Machine-learning estimates, not calculations

estimated HSE06 predicts that the K_Hf substitutional defect adjacent to substitutional Nb on the Hf site in monoclinic HfO2 has an energy gain upon K_Hf(+1) + Nb_Hf(+1) → K_Hf–Nb_Hf(+2) of 0.07 eV.